# Surrogate-model predictions for possibly hypothetical materials

ML-r2SCAN+rVV10 run on orthorhombic Ba2BeTeSe2 (#62) finished: G = 21.7 GPa
ML-r2SCAN+rVV10 run on monoclinic In2SnTe4 (#14) finished: G = 10.2 GPa